Estimates, from a fitted model

For each compound: ML-estimated Young's modulus [GPa]; ML-estimated enthalpy of formation ΔH_f [eV/atom]; ML-estimated average volume per atom [Å³]
V42C40: 459 -0.55 9.36
BaY1.92Fe0.08O4: 153 -3.6 15.49
Mg1.8Zn0.2Pt: 100 -0.68 17.98
MnGaAg2: 76 -0.07 16.30
Cu6TiZr8Ca2O26: 235 -2.9 11.22
NbEr3Ge4O11: 131 -2.7 14.02
Hf2Si0.05Ge0.95: 230 -0.74 19.12
Fm-3m V5AuC6: 321 -0.34 9.89
Ga0.61Ni0.092Fe0.368Co0.93: 185 -0.29 11.95
Ge6Y3Sn: 117 -0.65 21.2
GaCdFeSe3: 55 -0.61 24.3
WFe2Ce2C7: 203 -0.24 12.19
Y4Si2Se3O7: 140 -3.1 15.23
Ti0.77Nb0.23Si: 278 -0.78 14.89
orthorhombic TaFe2B4 (Immm, orthorhombic): 421 -0.52 8.70
Tb4RuGa6.59Ge5.41: 114 -0.62 19.04